Zr3PC2 [P-3m1]; ML-r²SCAN; incompressibility: 193 GPa
SrNbO3 [Pm-3m], (1 1 0) surface; ML-r2SCAN+rVV10; workfunction: 3.10 eV
Cs3GaO3 [P-42m]; ML-r²SCAN; static dielectric constant κ: 11.3
Ca4RuO6 [R-3c]; ML-r²SCAN; orientation-averaged linear expansion coefficient α(300 K): 11.6 ppm/°C
ZrAu2AsP [Pmm2]; ML-r2SCAN+rVV10; estimated energy band gap: 0.00 eV
LaNb3O9 [P21/m]; ML-r²SCAN; modulus of rigidity: 67 GPa
B2GaAlAs4 [I-4], (0 0 1) surface; ML-r²SCAN; surface energy: 1.15 J/m²
Ba3Sc3Bi5As2 [F-43m], (100) surface; ML-r²SCAN; surface energy: 0.39 J/m²
NiMoO4 [P2/c], (010) surface, from the bulk band edges; ML-r2SCAN+U; ionisation energy: 6.89 eV
BaSrAs4 [Pm], (1 0 0) surface; ML-RPBE; RPBE-calculated adsorption energy E_ads for CO: -0.30 eV
Ag2ZnIn7 [I4/mmm]; ML-r²SCAN; orientation-averaged linear expansion coefficient α(300 K): 22.3 ppm/°C
ZrInSc2 [P3121]; ML-r²SCAN; modulus of rigidity: 41.4 GPa
copper(II) gallate [P4122]; ML-HSE; E_form: -1.62 eV atom⁻¹
Na2CdGeS4 [I-4], (1 0 1) surface; ML-r2SCAN+rVV10; surface energy: 0.47 J/m²
CoMo2 [Fd-3m], Mo/Co site exchange, charge: 0; ML-r²SCAN; swap energy ΔE_swap for two nearby atoms: 1.09 eV
tantalum pentoxide [Pmmn], (0 0 1) surface; ML-RPBE; RPBE-calculated adsorption energy E_ads for CH3: 1.44 eV
melt-quenched amorphous Si-C (15 at.% C, balance Si, mass density 2.241 g cm⁻³); ML-r2SCAN+rVV10 (remark: a learned potential made the glass); energy of formation: 0.32 eV atom⁻¹
ScZrAg6 [C2/m]; ML-r²SCAN; incompressibility: 106 GPa
YScCr2O6 [R3]; ML-r2SCAN+U+rVV10; modulus of rigidity: 91 GPa
Al6Zn5Rh [Immm]; ML-r²SCAN; E_form: -0.16 eV atom⁻¹
In0.75Al0.1875Ga0.0625As0.75Sb0.25/Mg0.375Zn0.625Se on a (001) In0.25Al0.75Sb substrate; ML-HSE06 + SOC (remark: this method failed a lab check); Ec(Zn0.625Mg0.375Se) - Ec(In0.75Al0.1875Ga0.0625As0.75Sb0.25): 0.58 eV
LiFeAlH6 [P63], (10-10) surface; ML-r²SCAN; ionisation energy: 4.18 eV
Gd5Te6 [C2/m], neutral vacant tellurium site (Va_Te), Te-rich; ML-r2SCAN+rVV10; E_f: 4.33 eV
Sr4Te3S [P-1]; ML-HSE06 with spin-orbit coupling where it matters, averaged at 300 K, over all directions; HSE06 mean hole effective mass mh*: 0.64 m0
RbNaO [I41/acd]; ML-HSE; estimated energy band gap: 3.27 eV
crystalline AgTi on amorphous Al2O3; ML-r²SCAN (remark: a learned potential made the glass); unrelaxed Wad: 2.37 J/m²
Ca3SbN [Pnma], (001) surface, from the bulk band edges; ML-HSE; ionisation energy: 2.01 eV
tetragonal double perovskite Sr2GaSbO6, germanium substitutional on gallium (Ge_Ga); ML-HSE (remark: further charges may be stable); (+1/0) level relative to the valence band maximum: 3.26 eV
cubic LaS(100)/tetragonal Ba2ZnN2(001) interface; ML-r2SCAN+rVV10 with HSE06 band edges (remark: this method failed a lab check); n-type SBH: 0.02 eV
Mn3InN [Pm-3m], In and Mn on each other's sites, charge: 0; ML-r²SCAN; swap energy ΔE_swap for two nearby atoms: 2.09 eV
Hf2Sc5NiPt6 [P-3]; ML-r²SCAN; E_form: -1.13 eV atom⁻¹
CdZn3Te4 [I-42m]; ML-r2SCAN+rVV10; modulus of rigidity: 21.5 GPa